Machine-learning estimates, not calculations

According to ML-estimated r2SCAN+rVV10, a SrPd2(100) [Fd-3m]/Co2FeAl(110) [Fm-3m] junction has a work of separation per unit area of 2.77 J/m².
At the ML-estimated r2SCAN+rVV10 level, a LiGa(111) [Fd-3m]/WSi2(110) [I4/mmm] junction shows a work of separation per unit area of 1.94 J/m².
At the ML-estimated r2SCAN+rVV10 level, a ScPd3(110) [Pm-3m]/Mo3Ga(110) [Pm-3n] junction shows a work of separation per unit area of 4.46 J/m².
At the ML-estimated r2SCAN+rVV10 level, a TbMg(110) [Pm-3m]/SnS(100) [Pnma] junction (remark: this method failed a lab check: work of separation) shows a work of separation per unit area of 1.57 J/m².
According to ML-estimated r2SCAN+rVV10, P63/mmc Ru(10-10) on Pnma BaI2(001) (remark: this method failed a lab check: work of separation) has a work of separation per unit area of 1.17 J/m².
At the ML-estimated r2SCAN+rVV10 level, Sb(0001)/NbC(110) (remark: this method has passed no lab check, and failed one on pairs that react) shows an interface separation energy of 1.39 J/m².
At the ML-estimated r2SCAN+rVV10 level, P4/mmm NbIr(100) on P6/mmm YSi2(11-20) shows a work of separation per unit area of 3.67 J/m².
According to ML-estimated r2SCAN+rVV10, Pm-3m BaNbO3(111) on P4/nmm LaOF(100) (remark: this method failed a lab check: work of separation) has a work of separation per unit area of 1.09 J/m².
According to ML-estimated r2SCAN+rVV10, Fm-3m Ni(100) on P-3m1 La2O2Se(0001) (remark: this method failed a lab check: work of separation) has a work of separation per unit area of 1.5 J/m².
According to ML-estimated r2SCAN+rVV10, a TmMg(110) [Pm-3m]/HfN(100) [Fm-3m] junction has a work of separation per unit area of 2.36 J/m².
At the ML-estimated r2SCAN+rVV10 level, a Ti3AlC(100) [Pm-3m]/Ti3Al(10-10) [P63/mmc] junction shows a work of separation per unit area of 3.9 J/m².
According to ML-estimated r2SCAN+rVV10, an Y2Si2O7(110) [C2/m]/NaHoS2(0001) [R-3m] junction has a work of separation per unit area of 0.71 J/m².
According to ML-estimated r2SCAN+rVV10, Fddd TiSi2(111) on Fm-3m RbI(100) (remark: this method failed a lab check: work of separation) has a work of separation per unit area of 0.3 J/m².
According to ML-estimated r2SCAN+rVV10, a GaPO4(0001) [P3121]/Cs2O(0001) [R-3m] junction has a work of separation per unit area of 1.11 J/m².
At the ML-estimated r2SCAN+rVV10 level, Sr(001)/MoN-terminated MoN(11−20) (remark: this method has passed no lab check, and failed one on pairs that react) shows an interface separation energy of 1.79 J/m².
According to ML-estimated r2SCAN+rVV10, a TaN(10-10) [P-6m2]/Nb3Te(110) [Pm-3n] junction has a work of separation per unit area of 3.56 J/m².
According to ML-estimated r2SCAN+rVV10, R3m NiS(11-20) on P63mc PbI2(0001) (remark: this method failed a lab check: work of separation) has a work of separation per unit area of 0.27 J/m².
According to ML-estimated r2SCAN+rVV10, a Hf5Te4(100) [I4/m]/YbIn(110) [Pm-3m] junction has a work of separation per unit area of 1.28 J/m².
According to ML-estimated r2SCAN+rVV10, a Sr2GeSe4(100) [Ama2]/Cu2SiS3(010) [Cc] junction has a work of separation per unit area of 0.56 J/m².
At the ML-estimated r2SCAN+rVV10 level, P4/nmm InBi(001) on R-3c Al2O3(11-23) (remark: this method failed a lab check: work of separation) shows a work of separation per unit area of 0.63 J/m².
According to ML-estimated r2SCAN+rVV10, a NiSi(111) [Pnma]/NbP(101) [I41md] junction has a work of separation per unit area of 3.72 J/m².
At the ML-estimated r2SCAN+rVV10 level, a NiS(10-11) [R3m]/Ag(111) [Fm-3m] junction shows a work of separation per unit area of 1.29 J/m².
According to ML-estimated r2SCAN+rVV10, P213 CoSi(100) on I-43m Ca4Al6O13(100) (remark: this method failed a lab check: work of separation) has a work of separation per unit area of 1.03 J/m².
At the ML-estimated r2SCAN+rVV10 level, an Ag(100) [Fm-3m]/TaAs(001) [I41md] junction shows a work of separation per unit area of 2.75 J/m².
According to ML-estimated r2SCAN+rVV10, a ZrTe3(001) [P21/m]/Al(110) [Fm-3m] junction has a work of separation per unit area of 0.88 J/m².
At the ML-estimated r2SCAN+rVV10 level, NiAl(110)/AlN(10−10) (remark: this method failed its lab check) shows an interface separation energy of 2.27 J/m².
According to ML-estimated r2SCAN+rVV10, Hf(0001)/TiSi(110) (remark: this method has passed no lab check, and failed one on pairs that react) has an interface separation energy of 3.22 J/m².
According to ML-estimated r2SCAN+rVV10, an YSi2(10-11) [P6/mmm]/SrSn(111) [Cmcm] junction has a work of separation per unit area of 1.13 J/m².
According to ML-estimated r2SCAN+rVV10, a FePt(001) [P4/mmm]/PdTe2(0001) [P-3m1] junction has a work of separation per unit area of 2.3 J/m².
At the ML-estimated r2SCAN+rVV10 level, Fm-3m Cu(111) on I-4 Ti3Ge(101) shows a work of separation per unit area of 3.17 J/m².
According to ML-estimated r2SCAN+rVV10, a V(110) [Im-3m]/Lu2Ti2O7(110) [Fd-3m] junction (remark: this method failed a lab check: work of separation) has a work of separation per unit area of 1.87 J/m².
According to ML-estimated r2SCAN+rVV10, P4/nmm LaOCl(001) on P63/mmc MnTe(0001) has a work of separation per unit area of 0.22 J/m².